Machine-learning estimates (not simulated directly)

According to ML-r²SCAN with HSE06's shift, amorphous Ni92Te8 oxynitride with 12% N (remark: a learned potential made the glass; this method failed a lab check) has a predicted Tauc band gap of 3.37 eV.

At the ML-r2SCAN meta-GGA level, the Ge_Pt + Pt_Ge antisite pair in MgPt$_{2}$Ge (magnesium platinum germanide) (space group Pnma) (charge: 0) shows a site-exchange energy for two neighboring atoms of 1.64 eV.

According to ML-r²SCAN+rVV10, Sr2ScAlSe5 (space group Cmc2_1, No. 36) (evaluated at temperature T = 300 K) has a phonon thermal conductivity of the isotopically pure crystal of 1.96 W/mK.

At the ML-HSE06 hybrid DFT level, Cd$_{2}$GeSiAs$_{4}$ (space group I-4) shows a predicted band gap E$_{g}$ of 1.00 eV.

According to ML-r²SCAN+rVV10, the (010) surface of V6I13F (space group Cc) has an ionization potential of 5.72 eV.

At the ML-r²SCAN+rVV10 level, amorphous Si83Ge11B6 oxide (remark: a learned potential made the glass) shows a modulus of elasticity of 61 GPa.

According to ML-r²SCAN+rVV10, C$_{15}$H$_{11}$BrO$_{3}$Mo (space group P-1) has a hole effective mass m$_{p}$* of 16.5 m_0.

At the ML-r²SCAN+rVV10 level, bcc W(110) with a Ge(110) overlayer (remark: this method failed a lab check) shows a work per unit area to separate the interface into two free surfaces of 3.52 J/m^2.

At the ML-r²SCAN+rVV10 level, bilayer Na$_{2}$WSe$_{4}$ (remark: this method failed a lab check) shows an energy per unit area required to separate the layers of 0.242 J/m^2.

According to ML-r²SCAN+rVV10 with HSE06 band edges, the WTe$_{2}$(001)/Ca$_{4}$Bi$_{2}$O(001) contact (remark: this method failed a lab check) has a φ$_{Bn}$ of 1.40 eV.

According to ML-r2SCAN meta-GGA, the ZrRuSi/ZnO(0001) interface has an interfacial energy σ of -2.35 J/m^2.

At the ML-r²SCAN with HSE06's shift level, amorphous Si15Se85 (remark: a learned potential made the glass; this method failed a lab check) shows a predicted Tauc band gap of 1.65 eV.